Estimated by a model fitted to DFT

LaCuOSe(101)/Mg2Sn(111) / estimated r2SCAN+rVV10 / work of separation 0.95 J/m²
Pt3Ge2(100)/Si(111) / estimated r2SCAN+rVV10 (remark: this method failed a lab check: work of separation) / work of separation 3.2 J/m²
Pd(111)/V5Si3(100) / estimated r2SCAN+rVV10 / work of separation 4.91 J/m²
Rh(100)/AgIn5Se8(001) / estimated r2SCAN+rVV10 (remark: this method failed a lab check: work of separation) / work of separation 1.86 J/m²
I4/mmm ZrH2(101) on P21/c LaVO4(001) / estimated r2SCAN+rVV10 (remark: this method failed a lab check: work of separation) / work of separation 1.04 J/m²
K2Te(110)/LaYO3(100) / estimated r2SCAN+rVV10 / work of separation 0.86 J/m²
Pnma Cr3C(011) on I4/mmm TiAl3(112) / estimated r2SCAN+rVV10 / work of separation 4.6 J/m²
Ca(001) on SrSnO3(001) (orthorhombic perovskite structure) / estimated r2SCAN+rVV10 (remark: this method failed a lab check: a work of adhesion's change between two substrates) / work of separation 2.72 J/m²
ZrS(001)/Sn2S3(001) / estimated r2SCAN+rVV10 (remark: this method failed a lab check: work of separation) / work of separation 0.68 J/m²
Immm V3B4(001) on F-43m InAs(110) / estimated r2SCAN+rVV10 (remark: this method failed a lab check: work of separation) / work of separation 2.64 J/m²
Au(110)/BaSnO3(110) / estimated r2SCAN+rVV10 (remark: this method failed a lab check: work of separation) / work of separation 1.24 J/m²
Pa(110)/Li3NbO4(100) / estimated r2SCAN+rVV10 (remark: this method failed a lab check: work of separation) / work of separation 1.99 J/m²
SrWO4(001)/ZnSe(110) / estimated r2SCAN+rVV10 / work of separation 0.44 J/m²
CrB4(100)/BaCO3(101) / estimated r2SCAN+rVV10 (remark: this method failed a lab check: work of separation) / work of separation 1.46 J/m²
Mo3Te4(10-11)/GaF3(01-12) / estimated r2SCAN+rVV10 (remark: this method failed a lab check: work of separation) / work of separation 0.51 J/m²
TaN(11-20) [P-6m2]/Cu3Al(001) / estimated r2SCAN+rVV10 / work of separation 3.29 J/m²